Machine-learning estimates, not calculations

cubic Co<sub>2</sub>MnSi (110) grown on cubic CoGa (110) was studied in estimated r2SCAN+rVV10, where its W<sub>sep</sub> equals 4.4 J/m^2. tetragonal Mo<sub>5</sub>Si<sub>3</sub> (110) grown on monoclinic NbSb<sub>2</sub> (10-1) was studied in estimated r2SCAN+rVV10, where its W<sub>sep</sub> equals 2.3 J/m^2. rhombohedral GeTe (11-20) grown on monoclinic Bi<sub>2</sub>Ti<sub>4</sub>O<sub>11</sub> (201) was studied in estimated r2SCAN+rVV10, where its W<sub>sep</sub> equals 0.4 J/m^2. Within estimated r2SCAN+rVV10, cubic V<sub>3</sub>Ge (111) grown on hexagonal CaAgP (0001) (remark: this method failed a lab check: work of separation) is found to have a W<sub>sep</sub> of 1.7 J/m^2. Within estimated r2SCAN+rVV10, tetragonal Pd<sub>4</sub>Se (100) grown on hexagonal BaAg<sub>5</sub> (11-21) is found to have a W<sub>sep</sub> of 2.9 J/m^2. tetragonal Ti<sub>5</sub>Te<sub>4</sub> (110) grown on orthorhombic AlGaN<sub>2</sub> (100) [wurtzite (11-20)] was studied in estimated r2SCAN+rVV10 (remark: this method failed a lab check: work of separation), where its W<sub>sep</sub> equals 1 J/m^2. Ti(0001) on BN(0001) (layered boron nitride structure) was studied in estimated r2SCAN+rVV10 (remark: this method failed its lab check), where its W<sub>sep</sub> equals 0.8 J/m^2. Within estimated r2SCAN+rVV10, P-421c Pd4S(100) on I41/amd Sn(101) is found to have a W<sub>sep</sub> of 3 J/m^2. Fm-3m TiN(100) on Fm-3m Pd(100) was studied in estimated r2SCAN+rVV10, where its W<sub>sep</sub> equals 2.8 J/m^2. Within estimated r2SCAN+rVV10, Fm-3m Yb(111) on R-3m YOF(0001) (remark: this method failed a lab check: work of separation) is found to have a W<sub>sep</sub> of 0.9 J/m^2. Within estimated r2SCAN+rVV10, cubic Co<sub>2</sub>MnSi (110) grown on monoclinic Ba<sub>3</sub>P<sub>14</sub> (010) (remark: this method failed a lab check: work of separation) is found to have a W<sub>sep</sub> of 1.6 J/m^2. Within estimated r2SCAN+rVV10, Fm-3m Rb2PtCl6(111) on P63mc InN(0001)A is found to have a W<sub>sep</sub> of 0.8 J/m^2. Within estimated r2SCAN+rVV10, Fd-3m ZnAl2O4(110) on P21/c Pb2O3(100) is found to have a W<sub>sep</sub> of 1.3 J/m^2. Within estimated r2SCAN+rVV10, cubic PtAl (111) grown on trigonal ZrSe<sub>2</sub> (0001) (remark: this method failed a lab check: work of separation) is found to have a W<sub>sep</sub> of 1.2 J/m^2. orthorhombic Cu<sub>3</sub>Ge (100) grown on orthorhombic Ga (100) was studied in estimated r2SCAN+rVV10, where its W<sub>sep</sub> equals 1.8 J/m^2. cubic SmRh (100) grown on cubic Ti<sub>3</sub>AlN (111) was studied in estimated r2SCAN+rVV10, where its W<sub>sep</sub> equals 4.3 J/m^2. Within estimated r2SCAN+rVV10, hexagonal Nb<sub>3</sub>Se<sub>4</sub> (11-20) grown on hexagonal TaS<sub>2</sub> (0001) is found to have a W<sub>sep</sub> of 0.4 J/m^2. Within estimated r2SCAN+rVV10, Fm-3m VH2(111) on Pnma LaInO3(110) (remark: this method failed a lab check: work of separation) is found to have a W<sub>sep</sub> of 1.3 J/m^2. Within estimated r2SCAN+rVV10, tetragonal BaSe<sub>3</sub> (001) grown on cubic NdN (100) is found to have a W<sub>sep</sub> of 1.1 J/m^2. Within estimated r2SCAN+rVV10, rhombohedral Ti<sub>5</sub>Al<sub>2</sub>C<sub>3</sub> (0001) grown on rhombohedral MgCN<sub>2</sub> (11-20) (remark: this method failed a lab check: work of separation) is found to have a W<sub>sep</sub> of 2.1 J/m^2. Within estimated r2SCAN+rVV10, tetragonal BaTiO<sub>3</sub> (100) grown on cubic PbTiO<sub>3</sub> (100) is found to have a W<sub>sep</sub> of 2.4 J/m^2. cubic TiRe (110) grown on cubic Ti<sub>3</sub>InN (100) was studied in estimated r2SCAN+rVV10, where its W<sub>sep</sub> equals 4.2 J/m^2. Within estimated r2SCAN+rVV10, Fm-3m ScS(100) on P2/c ScNbO4(110) (remark: this method failed a lab check: work of separation) is found to have a W<sub>sep</sub> of 0.8 J/m^2. Pd(111) on PtSi(210) (MnP structure) was studied in estimated r2SCAN+rVV10 (remark: this method has passed no lab check, and failed one on pairs that react), where its W<sub>sep</sub> equals 3.5 J/m^2.